Calculated results with some random noise added

Al on Si's site next to Zr on Si's site in low quartz (SiO2) was studied in approximate HSE06, where its pair binding energy for a Fermi level at the conduction band's bottom equals 0.14 eV.
Within approximate HSE06, Lu at a site normally held by Hf adjacent to one Ca atom in place of a host Hf atom in baddeleyite-type HfO2 is found to have a fixed-charge binding energy (q = -3) of -0.39 eV.